# Approximate values from a learned model for known or invented materials

* Ba<sub>2</sub>Ti<sub>5</sub>Ga<sub>7</sub>Si<sub>2</sub>Ag<sub>3</sub> in R-3, no. 148: ML-r2SCAN meta-GGA K/G 1.82
* Y-Cu-Zn compound YCu<sub>10</sub>Zn<sub>2</sub> in Fmmm, no. 69: ML-r2SCAN meta-GGA electronic density of states at the Fermi level N(E<sub>F</sub>) 0.361 per eV per atom
* Pt<sub>2</sub>Ga<sub>2</sub>O<sub>7</sub> (platinum gallium oxide) in Fd-3m, no. 227: ML-HSE06 hybrid DFT below-bandgap Fresnel reflectance 0.174
* La5Sn2P2 in Cmce: ML-r²SCAN+rVV10 solar absorptance at zero transmittance 55.2 %
* AgMn<sub>3</sub>(HPO<sub>4</sub>)<sub>2</sub>(PO<sub>4</sub>) in C2/c, no. 15: ML-r²SCAN+U volume scaling exponent of the magnetic moment 0.04
* K<sub>2</sub>Te<sub>3</sub>O<sub>10</sub> in C2/c, no. 15, neutral V<sub>O</sub> defect: ML-r2SCAN meta-GGA ΔM<sub>tot</sub> per vacancy 0.001 μB
* La3ScSi4O14 in P1: ML-r2SCAN meta-GGA cohesive energy per atom 6.86 eV per atom
* Li<sub>3</sub>Ta<sub>7</sub>GeS<sub>2</sub>O<sub>27</sub> in P1, no. 1: ML-HSE06 hybrid DFT density ρ 6.32 g cm⁻³
* Nd<sub>2</sub>CdTiO<sub>6</sub> (neodymium cadmium titanium oxide) in P1, no. 1: ML-r2SCAN meta-GGA phonon free energy at 298 K 25 meV atom⁻¹
* ZnCuAg<sub>12</sub>F<sub>16</sub> (zinc copper silver fluoride) in P-1, no. 2: ML-r²SCAN shifted to the HSE06 gap maximum theoretical PV efficiency for a 0.5-micrometer-thick absorber (direct absorption only) 6.7 %
* V3PO9 in P-31c: ML-r²SCAN + spin-orbit coupling spin-splitting energy ΔE (VB) 0.00 meV
* Y-Pt compound Y<sub>5</sub>Pt<sub>6</sub> in Immm, no. 71: ML-r2SCAN meta-GGA elastic constant C<sub>11</sub> 159 GPa
* TiNbO<sub>4</sub> (titanium niobium oxide) in I4<sub>1</sub>md, no. 109: ML-r²SCAN+U and HSE06 sum of infrared (IR) band intensities 11257 km/mol
* BaRa2Mn7O10 in Pmm2: ML-r²SCAN+U and HSE06 ε<sub>ionic</sub> 12.1
* Ta3Co5 in Amm2: ML-r2SCAN meta-GGA degree of spin polarization of the current 20 %
* film of NdScO<sub>3</sub>(001) on CdZnTe<sub>2</sub>(100) [zincblende (110)]: ML-r²SCAN+rVV10 interface dipole -0.85 eV